Estimates for ideal, clean interfaces

Within ML-predicted r2SCAN+rVV10, Pnma SrSnO3(101) on R-3m NaErS2(10-14) is found to have a W_sep of 1.74 J/m^2.

a Fm-3m Rh(110)/P4/nmm SnO(001) stack was studied in ML-predicted r2SCAN+rVV10 (remark: this method failed a lab check: work of separation), where its W_sep equals 2.31 J/m^2.

a P6/mmm VB2(10-11)/Pm-3n V3Sn(110) stack was studied in ML-predicted r2SCAN+rVV10, where its W_sep equals 5.25 J/m^2.

Within ML-predicted r2SCAN+rVV10, a Pnma LaAsTe(101)/P4_2/ncm AuBr(001) stack is found to have a W_sep of 0.29 J/m^2.

Within ML-predicted r2SCAN+rVV10, Cmcm HfGe2(010) on Pnnm Zr2Se(100) is found to have a W_sep of 2.35 J/m^2.

a Pm-3n Mo3Si(111)/P4/mmm CoPt(101) stack was studied in ML-predicted r2SCAN+rVV10, where its W_sep equals 4.18 J/m^2.

Within ML-predicted r2SCAN+rVV10, the Mo(110)/Ca-terminated CaSnO3(010) interface (remark: this method failed a lab check: a work of adhesion's change between two substrates) is found to have a W_sep of 1.46 J/m^2.

an Im-3m Ta(100)/Fm-3m Au(110) stack was studied in ML-predicted r2SCAN+rVV10, where its W_sep equals 4.4 J/m^2.

Within ML-predicted r2SCAN+rVV10, Fm-3m VN(100) on Pm-3m CsAu(100) (remark: this method failed a lab check: work of separation) is found to have a W_sep of 0.68 J/m^2.

Within ML-predicted r2SCAN+rVV10, the Be(0001)/ZrC(001) interface (remark: this method has passed no lab check, and failed one on pairs that react) is found to have a W_sep of 2.3 J/m^2.

Within ML-predicted r2SCAN+rVV10, a Fm-3m DyH2(111)/P6/mmm ScB2(0001) stack is found to have a W_sep of 3.18 J/m^2.

Within ML-predicted r2SCAN+rVV10, a R-3m B13C2(01-12)/C2/m Ni3Sn4(100) stack is found to have a W_sep of 3.63 J/m^2.